* CaGe on β-Ga2O3(001): ML-r²SCAN with HSE06 band edges (remark: this method failed a lab check) electron barrier height -0.14 eV
* V2Ga5 on AlGaN2(10-10): ML-r²SCAN with HSE06 band edges (remark: this method failed a lab check) electron barrier height 1.66 eV
* β-Ga₂O₃(2̄01) with an ErGa₃ overlayer: ML-r²SCAN with HSE06 band edges (remark: this method failed a lab check; 4f levels left out) electron barrier height -0.23 eV
* Si(110) with a TaCr₂ overlayer, with segregated N: ML-r²SCAN with HSE06 band edges (remark: this method failed a lab check) electron barrier height 0.48 eV
* AlN(0001) with a MgAu overlayer: ML-r²SCAN with HSE06 band edges (remark: this method failed a lab check) electron barrier height 2.44 eV
* InGaAs₂(110) with a VRh overlayer: ML-r²SCAN with HSE06 band edges (remark: this method failed a lab check) electron barrier height -0.06 eV
* β-Ga₂O₃(100) with a Mo₈P₅ overlayer: ML-r²SCAN with HSE06 band edges (remark: this method failed a lab check) electron barrier height 0.64 eV
* 4H-SiC(0001) with a ScB₁₂ overlayer: ML-r²SCAN with HSE06 band edges (remark: this method failed a lab check) electron barrier height 1.09 eV
* GaN(101̄0) with a PdAs₂ overlayer: ML-r²SCAN with HSE06 band edges (remark: this method failed a lab check) electron barrier height 1.22 eV
* AlN(101̄0) with a PdZn overlayer: ML-r²SCAN with HSE06 band edges (remark: this method failed a lab check) electron barrier height 3.13 eV
* N-terminated diamond(100) with an IrO₂ overlayer: ML-r²SCAN with HSE06 band edges (remark: this method failed a lab check) electron barrier height 3.46 eV
* β-Ga₂O₃(010) with a ZrCr₂ overlayer: ML-r²SCAN with HSE06 band edges (remark: this method failed a lab check) electron barrier height 0.26 eV
* β-Ga₂O₃(100) with a NbPtSi overlayer: ML-r²SCAN with HSE06 band edges (remark: this method failed a lab check) electron barrier height 0.45 eV
* ScNiGa2 on GaN(0001): ML-r²SCAN with HSE06 band edges (remark: this method failed a lab check) electron barrier height 0.95 eV
* GaAs(100) with a Ta₅Sb₄ overlayer: ML-r²SCAN with HSE06 band edges (remark: this method failed a lab check) electron barrier height 0.72 eV
* GaN(0001) with a SrSi overlayer: ML-r²SCAN with HSE06 band edges (remark: this method failed a lab check) electron barrier height 0.33 eV
* AlGaSb₂(110) with an ErH₂ overlayer: ML-r²SCAN with HSE06 band edges (remark: this method failed a lab check; 4f levels left out) electron barrier height 0.29 eV
* PdSi on β-Ga2O3(100): ML-r²SCAN with HSE06 band edges (remark: this method failed a lab check) electron barrier height 0.39 eV
* ZrN on Si(111), with segregated Ge: ML-r²SCAN with HSE06 band edges (remark: this method failed a lab check) electron barrier height 0.44 eV
* AlSb(110) with a Ta₂Se overlayer: ML-r²SCAN with HSE06 band edges (remark: this method failed a lab check) electron barrier height 1.06 eV
* TaV2 on Si(001): ML-r²SCAN with HSE06 band edges (remark: this method failed a lab check) electron barrier height 0.44 eV
* InAlP₂(001) with an YZn overlayer: ML-r²SCAN with HSE06 band edges (remark: this method failed a lab check) electron barrier height 0.76 eV
* CdS(0001̄) with a Ca₅Ag₃ overlayer: ML-r²SCAN with HSE06 band edges (remark: this method failed a lab check) electron barrier height -0.23 eV
* TiNi3 on GaN(000-1): ML-r²SCAN with HSE06 band edges (remark: this method failed a lab check) electron barrier height 1.01 eV
* InGaP₂(001) with a ScIr overlayer: ML-r²SCAN with HSE06 band edges (remark: this method failed a lab check) electron barrier height 0.62 eV
* ScRu on BP(001): ML-r²SCAN with HSE06 band edges (remark: this method failed a lab check) electron barrier height 0.87 eV
* AlGaAs₂(110) with a HfMo₂ overlayer: ML-r²SCAN with HSE06 band edges (remark: this method failed a lab check) electron barrier height 0.68 eV
* ZnO(0001̄) with an YPt₃ overlayer: ML-r²SCAN with HSE06 band edges (remark: this method failed a lab check) electron barrier height 0.05 eV
* IrSn2 on N-terminated diamond(001): ML-r²SCAN with HSE06 band edges (remark: this method failed a lab check) electron barrier height 3.35 eV
* Ge(100) with a Pd₃B overlayer: ML-r²SCAN with HSE06 band edges (remark: this method failed a lab check) electron barrier height 0.62 eV
* InP(100) with a PdCu overlayer: ML-r²SCAN with HSE06 band edges (remark: this method failed a lab check) electron barrier height 0.38 eV
* AlGaSb₂(001) with a Zr₅Pb₃ overlayer: ML-r²SCAN with HSE06 band edges (remark: this method failed a lab check) electron barrier height 0.43 eV